Cu3Au (111) [Pm-3m] on top of LaCu2 (0001) [P6/mmm]
functional: ML-r2SCAN+rVV10
remark: this method failed a lab check
work of separation: 2.84 J/m²

C2/m CuNbO3(110) on I4/mmm Na4OI2(001)
functional: ML-r2SCAN+rVV10
remark: this method failed a lab check
work of separation: 0.41 J/m²

PtGe2 (110) [Pnnm] on top of LaMg3 (110) [Fm-3m]
functional: ML-r2SCAN+rVV10
remark: this method failed a lab check
work of separation: 2.21 J/m²

MoO2 (101) [P4_2/mnm] on top of IrGe4 (10-11) [P3_121]
functional: ML-r2SCAN+rVV10
remark: this method failed a lab check
work of separation: 1.62 J/m²

LaPt2 (100) [Fd-3m] on top of Ag2BaGeS4 (001) [I-42m]
functional: ML-r2SCAN+rVV10
remark: this method failed a lab check
work of separation: 1.87 J/m²

CdSe (100) [F-43m] on top of PdS (100) [P4_2/m]
functional: ML-r2SCAN+rVV10
remark: this method failed a lab check
work of separation: 1.01 J/m²

Pd4Se (001) [P-42_1c] on top of WC (11-20) [P-6m2]
functional: ML-r2SCAN+rVV10
remark: this method failed a lab check
work of separation: 4.63 J/m²

Sb2Te (0001) [P-3m1] on top of Ti5Te4 (110) [I4/m]
functional: ML-r2SCAN+rVV10
remark: this method failed a lab check
work of separation: 0.47 J/m²

SrS (100) [Fm-3m] on top of InSe (0001) [P6_3/mmc]
functional: ML-r2SCAN+rVV10
remark: this method failed a lab check
work of separation: 0.29 J/m²

Si3Ge (110) [P-4m2] [diamond structure (100)] on top of FeP2 (010) [Pnnm]
functional: ML-r2SCAN+rVV10
remark: this method failed a lab check
work of separation: 2.11 J/m²

TiAl (110) [P4/mmm] on top of ZnTe (100) [F-43m]
functional: ML-r2SCAN+rVV10
remark: this method failed a lab check
work of separation: 1.43 J/m²

BaMg2P2 (10-11) [P-3m1] on top of Si (111) [Fd-3m]
functional: ML-r2SCAN+rVV10
remark: this method failed a lab check
work of separation: 1.32 J/m²